| Compound | Space group | System | Functional | Remark | Transition level above valence band (+1/0) [eV] |
|---|---|---|---|---|---|
| ZnO | P63mc | Ag on Zn's site | ML-DD-RSH-CAM | further charges may be stable | 1.16 |